Learned estimates of DFT results for real and hypothetical materials:

ML-DFT (r2SCAN) run on NaBa₃SbO₆ (space group R3̄c) finished: hole mass = 4.5 m_e
ML-r2SCAN+rVV10 run on C₂H₅N₂Cl (space group Cmc2₁) finished: hole mass = 5.3 m_e
ML-r2SCAN+rVV10 run on Li₂YBiS₄ (space group P2/m) finished: hole mass = 0.60 m_e
ML-DFT (r2SCAN) run on MgGaAsS (space group R3m) finished: hole mass = 0.47 m_e